Predictions of a model fitted to DFT for known or invented materials (not first-principles results):

HfTa2W2B4C3 (P-6m2, No. 187) / ML-r2SCAN / E_f: -0.63 eV/atom
Ta (P6/mmm, No. 191), isolated Y solute atom / ML-r2SCAN / enthalpy of dissolution of the solute from its elemental form: 1.74 eV
Sn2P2Te6 (Pc, No. 7), neutral vacancy on the P sublattice (VP), P-rich growth conditions / ML-r2SCAN / E_f: 1.08 eV
SrCaMgTeO6 (P2/c, No. 13) / ML-r2SCAN / me*: 0.51 m₀
BiSiO3 (P21/m), neutral O vacancy, O-rich / ML-r²SCAN+U / E_f: 4.51 eV
Mg2Y/F-terminated diamond (111) contact / ML-r²SCAN with HSE06 band edges (remark: this method failed a lab check) / Schottky barrier height for electrons: 0.47 eV
Sc2Ni3Ge4 (Cmce, No. 64) / ML-r2SCAN / shear modulus G: 63 GPa
Te-Ti-Ba-O glass (cation ratio Te:Ti:Ba = 43:39:18) / ML-HSE06 (remark: a learned potential made the glass) / predicted electronic band gap taking tail states into account: 3.69 eV
MgSnF4 (P4/mmm, No. 123) / ML-r2SCAN / electronic dielectric permittivity εel (r2SCAN meta-GGA): 2.89
Bi-Ta-Ti-O glass (cation ratio Bi:Ta:Ti = 52:36:12) / ML-r²SCAN+rVV10 (remark: a learned potential made the glass) / dens.: 8.01 g cm⁻³
SmInS3 (Pmc21, No. 26), vacancy on the S sublattice (VS), under the most favorable growth conditions for the defect / ML-r²SCAN with HSE06 band edges (remark: further charges may be stable) / midgap formation energy: 0.69 eV
Ti16V2Au12N13 (P21/m, No. 11) / ML-r2SCAN / intrinsic resistivity at 300 K: 49 uOhm cm
(0001)-oriented Mg5GeAs2 surface (R-3m, No. 166) / ML-r2SCAN / IP: 3.56 eV
NCoPd (Pnma, No. 62), paired Co-on-Pd and Pd-on-Co antisites, charge: 0 / ML-r2SCAN / formation energy of a close antisite pair: 0.94 eV
cubic Ge (111) on a cubic AlP (110) substrate / ML-r²SCAN+rVV10 with HSE06 band edges / barrier height for holes going from Ge to AlP: 1.69 eV
RbYTeSe (R3m, No. 160) / ML-DD-RSH-CAM with spin-orbit coupling / predicted band-gap energy: 2.36 eV
ordered Ba0.5Sr0.5La3Sc2Gd2Ge4H3 (P4mm, No. 99) / ML-r2SCAN / predicted band-gap energy: 0.00 eV
Cu (Fm-3m), dilute Ge solute / ML-r2SCAN / enthalpy of dissolution of the solute from its elemental form: 0.05 eV
Ca2Ge3Se8 (C2/m, No. 12) / ML-r2SCAN (remark: without LO-TO splitting) / highest Γ-point phonon frequency: 281 1/cm
ZnPtS2 (Pmmm, No. 47) / ML-r2SCAN (remark: without LO-TO splitting) / highest Γ-point phonon frequency: 412 1/cm
LiTlAgInS4 (I-4, No. 82) / an ML model of an optimally tuned hybrid with spin-orbit coupling / predicted band-gap energy: 1.93 eV
(1 1 1)-oriented Ga3RhO6 surface (Ia-3, No. 206) / an ML model of the study of adsorption in HSE06 (starting from r²SCAN+rVV10's structures) / HSE06 ΔE_ads(S): -0.28 eV
Gd4Si2O7Te2S (I41/amd, No. 141) / ML-r2SCAN / predicted band-gap energy: 1.98 eV
β-Al0.75In0.5Ga0.75O3–β-Al0.5Ga1.5O3 heterointerface, pseudomorphic on β-Al1.25In0.25Ga0.5O3(001) / an ML model of a dielectric-dependent hybrid + SOC (remark: this method failed a lab check) / barrier height for holes going from β-Al0.75In0.5Ga0.75O3 to β-Al0.5Ga1.5O3: 0.15 eV